Machine-learning estimates, not calculations

- zircon-type HfSiO₄, N interstitial complexed with a F interstitial: ML-predicted HSE06 binding energy (positive if they attract) (F_i(-1) + N_i(+2) → F_i–N_i(+1)) 2.02 eV
- zinc blende GaAs in F4̄3m, Fe interstitial complexed with a Fe interstitial: surrogate HSE06 binding energy (positive if they attract) (Fermi level at the valence band's top) 0 eV
- monoclinic HfO2 in P21/c, Mn on Hf's site next to Sr on Hf's site: ML-HSE06 binding energy (positive if they attract) (Mn_Hf(0) + Sr_Hf(-1) → Mn_Hf–Sr_Hf(-1)) 1.1 eV
- beta-Ga₂O₃, F interstitial complexed with Sb substituting for Ga: ML-HSE06 binding energy (positive if they attract) (Fermi level at the conduction band's bottom) 0.47 eV
- rutile SnO₂ in P4₂/mnm, Sr substituting for Sn complexed with Ca substituting for Sn: surrogate HSE06 binding energy (positive if they attract) (Ca_Sn(0) + Sr_Sn(+1) → Ca_Sn–Sr_Sn(+1)) 1.82 eV
- diamond (C), Cl interstitial complexed with a substitutional Cl impurity: ML-estimated HSE06 binding energy (positive if they attract) (Cl_C(+2) + Cl_i(+1) → Cl_C–Cl_i(+3)) -0.57 eV
- sinoite (Si₂N₂O), Te substituting for N complexed with Na substituting for Si: ML-estimated HSE06 binding energy (positive if they attract) (between neutral defects) 7.32 eV
- MgO in Fm-3m, Y on Mg's site next to a vacancy of Mg: ML-estimated HSE06 (remark: shallow levels aren't counted) transition level above valence band (+1/0) 0.4 eV
- c-In₂O₃, Mg substituting for In complexed with B substituting for In: ML-HSE06 (remark: shallow levels aren't counted) transition level above valence band (0/-1) 1.21 eV
- zinc blende AlAs, Ni substituting for Al complexed with Mg substituting for Al: ML-HSE06 (remark: shallow levels aren't counted) transition level below conduction band (0/-1) 1.72 eV
- monoclinic ZrO₂ in P2₁/c, interstitial O complexed with C substituting for O: ML-estimated HSE06 binding energy (positive if they attract) (C_O(+4) + O_i(-2) → C_O–O_i(+2)) 4.17 eV
- wurtzite GaN in P6₃mc, O interstitial complexed with Cd substituting for Ga: ML-estimated HSE06 binding energy (positive if they attract) (Cd_Ga(-1) + O_i(0) → Cd_Ga–O_i(-1)) 0.01 eV
- HfZrO₄ in Pc, Na interstitial complexed with a vacant O site, compositionally ordered alloy: ML-estimated HSE06 binding energy (positive if they attract) (Fermi level at the host's own trapped hole's level) 0.02 eV
- InGaZnO₄ in P2/m, Fe interstitial complexed with a vacant Ga site, compositionally ordered alloy: estimated HSE06 binding energy (positive if they attract) (v_Ga(0) + Fe_i(+1) → v_Ga–Fe_i(+1)) 4.6 eV
- alpha-quartz GeO2 in P3121, Mg on Ge's site next to Na on Ge's site: ML-predicted HSE06 binding energy (positive if they attract) (Mg_Ge(-2) + Na_Ge(-1) → Mg_Ge–Na_Ge(-3)) 0.66 eV
- zinc-blende InP in F-43m, Cd on In's site next to Mn on In's site: ML-HSE06 binding energy (positive if they attract) (Fermi level at the conduction band's bottom) -0.27 eV
- garnet Y₃Al₅O₁₂, interstitial Cu diffusion, net charge 0: estimated r²SCAN migration barrier 0.31 eV
- zinc blende CdTe, interstitial C diffusion, doubly negative: estimated r²SCAN migration barrier 0.87 eV
- hexagonal La₂O₃, interstitial Br diffusion, singly negative: estimated r²SCAN migration barrier 0.84 eV
- molybdenite (MoS₂) in P6₃/mmc, Zn substituting for Mo complexed with Y substituting for Mo: ML-HSE06 binding energy (positive if they attract) (Y_Mo(-1) + Zn_Mo(-1) → Y_Mo–Zn_Mo(-2)) 0.47 eV
- sapphire (Al₂O₃), Ga substituting for O complexed with B substituting for Al: ML-estimated HSE06 binding energy (positive if they attract) (B_Al(0) + Ga_O(0) → B_Al–Ga_O(0)) 1.96 eV
- 4H-SiC, F interstitial complexed with a vacant C site: ML-HSE06 binding energy (positive if they attract) (between neutral defects) 4.31 eV
- diamond-cubic Ge in Fd-3m, Mg on Ge's site next to a vacancy of Ge: ML-predicted HSE06 binding energy (positive if they attract) (Fermi level at the valence band's top) 1.73 eV
- BN in F-43m, K migration by the interstitial mechanism, zinc-blende, charge +1: estimated r²SCAN migration barrier 1.81 eV
- cubic ZnS, Cu interstitial complexed with a vacant S site: ML-estimated HSE06 (remark: shallow levels aren't counted) transition level above valence band (0/-1) 2.62 eV
- diamond cubic Si in Fd-3m, S on Si's site next to interstitial Ni: ML-estimated HSE06 binding energy (positive if they attract) (S_Si(+1) + Ni_i(0) → S_Si–Ni_i(+1)) 0.2 eV
- 2H-WSe2 in P63/mmc, Cl on Se's site next to Si on W's site: ML-predicted HSE06 binding energy (positive if they attract) (Fermi level at the conduction band's bottom) 1.17 eV
- zinc-blende BAs, diffusion of B-site Cu via B vacancies, singly positive: ML-predicted r²SCAN migration barrier 3.02 eV
- fluorite-type CaF₂, interstitial Sb diffusion, triply positive: ML-r²SCAN migration barrier 2.01 eV
- zinc blende GaP, vacant P site complexed with Nb substituting for Ga: ML-HSE06 (remark: shallow levels aren't counted) transition level above valence band (+3/+2) 0.1 eV
- α-quartz SiO2 in P3221, S on O's site next to interstitial C: ML-predicted HSE06 (remark: shallow levels aren't counted) transition level below conduction band (-1/-2) 1.88 eV
- cubic Y₂O₃, Ni interstitial complexed with Cu substituting for Y: surrogate HSE06 (remark: shallow levels aren't counted) transition level above valence band (0/-1) 2.66 eV